Properties predicted by machine learning (not first-principles results):

Y3ThMg2Zn4Cu2 (P-3) | ML-r²SCAN | estimated VBM–CBM gap 0.00 eV
RhRu32Si31 (P-43m) | ML-r²SCAN | bulk modulus B 278 GPa
Pm-3m ScAl3(100) on I-42d ZnSnP2(110), fit 3 | ML-r2SCAN+rVV10 (remark: this method failed a lab check) | interface separation energy 1.61 J/m^2
MnFeRuSn (I-4m2) | ML-r²SCAN | heat of formation -0.02 eV/atom
glassy Ti–Si (39 at.% Ti and 61 at.% Si, 2.424 g/cc) | ML-r2SCAN+rVV10 (remark: a learned potential made the glass) | tensile modulus 146 GPa
Zn32Be6GeReSe40 (P-4) | ML-r2SCAN+rVV10 | estimated VBM–CBM gap 0.46 eV
Rb3CdZn2Cl9 (P-3m1) | ML-r2SCAN+U+rVV10 | effective mass (holes) 1.26 m_e
TaCr2 on InGaP2(001) | ML-r²SCAN | interfacial energy per unit area (γ_int) 0.49 J/m^2
Ca2ZnSeS2 (Cmc21), (110) surface | ML-r2SCAN+rVV10 | valence band maximum below the vacuum level 5.62 eV
Cu3SeI2 (Imm2) | ML-r²SCAN | G 14.8 GPa
glassy Ga–Ge–Te–S (11 at.% Ga, 36 at.% Ge, 16 at.% Te and 37 at.% S) | an ML model of a learned potential | density 4.15 g/cm3
La2RhPd3Sn2 (P3m1) | ML-r²SCAN | ω_p 4.60 eV